Calculated results with some random noise added

m-HfO2, silicon in place of one hafnium atom paired with yttrium on the hafnium site | approximate HSE06 | binding energy (positive if they attract) (Si_Hf(+1) + Y_Hf(-1) → Si_Hf–Y_Hf(0)) 0.41 eV
rhombohedral LaAlO3, first-neighbour pair formed by one Sr atom in place of a host La atom and the V_La defect | approximate HSE06 | binding energy associated with Sr_La(-1) + v_La(-3) → Sr_La–v_La(-4) -0.07 eV
hexagonal La2O3 in P-3m1, N-on-O substitution as a nearest neighbour of the O monovacancy | approximate HSE06 (remark: the host may rearrange around N_O–v_O(+8); N_O–v_O(+8) may not be converged; N_O(+6) may not be converged; a level of N_O–v_O may be missing) | complex binding energy for total charge +8 -0.63 eV
β-Ga2O3 in C2/m, nearest-neighbour configuration of a single O vacancy and an interstitial H atom | approximate HSE06 (remark: the atom fills the vacancy) | E_B (neutral) 0.52 eV
germanium, first-neighbour pair formed by the P_Ge substitutional defect and an empty Ge lattice site | approximate HSE06 | reaction energy gain for P_Ge(+1) + v_Ge(-2) → P_Ge–v_Ge(-1) 1.12 eV
BN in F-43m, C replacing a B atom paired with Mg substituting for B | approximate HSE06 | charge-conserving binding energy for C_B(+1) + Mg_B(0) → C_B–Mg_B(+1) 0.52 eV
InGaZnO4 in P2/m, W on the In sublattice as a nearest neighbour of the Ga monovacancy, an ordered alloy | approximate HSE06 (remark: W_In–v_Ga can rearrange into a lower defect; v_Ga can rearrange into a lower defect) | binding energy (positive if they attract) (W_In(+2) + v_Ga(-3) → W_In–v_Ga(-1)) 2.3 eV
alpha-quartz SiO2 in P3221, complex of one As atom in place of a host Si atom and Zr on the Si sublattice at nearest-neighbour separation | approximate HSE06 (remark: the host may rearrange around As_Si–Zr_Si(-1)) | binding energy (positive if they attract) (Fermi level at the conduction band's bottom) 0.65 eV
zinc-blende ZnS, vacancy on the Zn sublattice and an empty Zn lattice site side by side | approximate HSE06 (remark: v_Zn–v_Zn(0) can rearrange into a lower defect; v_Zn–v_Zn can rearrange into a lower defect) | stabilization energy of the pair in v_Zn(0) + v_Zn(0) → v_Zn–v_Zn(0) 0.83 eV
monoclinic ZrO2 in P21/c, 1NN complex of one Cl atom in place of a host O atom with substitutional Si on the Zr site | approximate HSE06 (remark: some electrons of Si_Zr(-2) may be the host's own) | binding energy (attraction positive) for Cl_O(+1) + Si_Zr(-2) → Cl_O–Si_Zr(-1) 1.39 eV
w-AlN, C_N-Ge_Al complex | approximate HSE06 | reaction energy gain for C_N(0) + Ge_Al(+1) → C_N–Ge_Al(+1) 0.61 eV
alpha-GaN, F atom occupying a N site paired with a H atom at an interstitial site | approximate HSE06 | binding energy of the complex formed via F_N(+2) + H_i(+1) → F_N–H_i(+3) -0.92 eV
hafnon, HfSiO4, nearest-neighbor pair of a missing O atom and an Y atom occupying a Hf site | approximate HSE06 | binding energy of the -3 complex -1.14 eV
zinc-blende GaAs, C_As-Li_i complex | approximate HSE06 | neutral complex dissociation energy 1.46 eV
cubic Y2O3, aluminum at an yttrium site paired with a Ge_Y substitution | approximate HSE06 | binding energy associated with Al_Y(+1) + Ge_Y(+1) → Al_Y–Ge_Y(+2) 0.48 eV
4H-SiC in P63mc, Cl on C's site next to vanadium (V, which isn't a vacancy) on Si's site | approximate DFT-HSE06 | pairing energy for Fermi energy at the valence band edge (> 0 is attractive) 0.06 eV
Hf0.5Zr0.5O2 in hafnia's polar orthorhombic form, with Hf and Zr in alternate (001) planes, C_O-Mg_Hf complex | approximate HSE06 | binding energy for C_O(-2) + Mg_Hf(-2) → C_O–Mg_Hf(-4) -1.39 eV
α-Al2O3, nearest-neighbor pair of a Ti atom occupying an Al site and substitutional Ca on the Al sublattice | approximate HSE06 | energy gain upon Ca_Al(-1) + Ti_Al(+1) → Ca_Al–Ti_Al(0) 0.57 eV
orthorhombic Si2N2O, complex of a C_N substitution and a N_O substitution | approximate HSE06 | binding energy in the neutral charge state 0.13 eV
zinc-blende GaP, H interstitial paired with N occupying one P site at nearest-neighbour distance | approximate HSE06 | binding energy (positive if they attract) (Fermi level at mid-gap) 0.77 eV